Surrogate-model predictions

According to ML-r2SCAN+rVV10, a hexagonal TaB2(10-12)/half-Heusler ThNiSn(110) stack (remark: this method failed a lab check: work of separation) has a work of separation W_sep of 3.3 J m-2.
According to ML-r2SCAN+rVV10, Fm-3m Al(111) on I-43d Bi4Si3O12(100) (remark: this method failed a lab check: work of separation) has a work of separation W_sep of 1.5 J m-2.
At the ML-r2SCAN+rVV10 level, a hexagonal Ti(10-11)/β-Ta2N(0001) stack shows a work of separation W_sep of 6.2 J m-2.
According to ML-r2SCAN+rVV10, Ca(001) on top of YB2(10−11) (remark: this method has passed no lab check, and failed one on pairs that react) has a work of separation W_sep of 1.7 J m-2.
According to ML-r2SCAN+rVV10, a cubic ErSb(100)/tetragonal BaTiO3(100) stack (remark: this method failed a lab check: work of separation) has a work of separation W_sep of 1.1 J m-2.
According to ML-r2SCAN+rVV10, P63/mmc Pm(0001) on Fm-3m TbTe(100) has a work of separation W_sep of 1.7 J m-2.
At the ML-r2SCAN+rVV10 level, a cubic YSb(100)/orthorhombic RuSb2(110) stack (remark: this method failed a lab check: work of separation) shows a work of separation W_sep of 0.8 J m-2.
According to ML-r2SCAN+rVV10, a tetragonal ZrH2(101)/orthorhombic CaAg(001) stack has a work of separation W_sep of 1.4 J m-2.
At the ML-r2SCAN+rVV10 level, a tetragonal CuInSe2(110)/rhombohedral NaHoS2(10-14) stack shows a work of separation W_sep of 0.5 J m-2.
According to ML-r2SCAN+rVV10, a cubic ScSb(100)/orthorhombic IrSi(011) stack has a work of separation W_sep of 1.6 J m-2.
At the ML-r2SCAN+rVV10 level, a hexagonal Pt2Ge(10-11)/cubic Ni3Ge(100) stack shows a work of separation W_sep of 4.2 J m-2.
According to ML-r2SCAN+rVV10, an orthorhombic Sr3As4(110)/cubic LaP(100) stack has a work of separation W_sep of 0.9 J m-2.
At the ML-r2SCAN+rVV10 level, an orthorhombic Ru2Si(001)/tetragonal TiAl(110) stack shows a work of separation W_sep of 4.1 J m-2.
According to ML-r2SCAN+rVV10, a hexagonal BaAgP(0001)/cubic BaS(100) stack has a work of separation W_sep of 0.4 J m-2.
At the ML-r2SCAN+rVV10 level, a cubic Li2S(110)/orthorhombic Nd2S3(101) stack shows a work of separation W_sep of 0.7 J m-2.
At the ML-r2SCAN+rVV10 level, Re(0001) on top of WSi2(101) (remark: this method has passed no lab check, and failed one on pairs that react) shows a work of separation W_sep of 4.5 J m-2.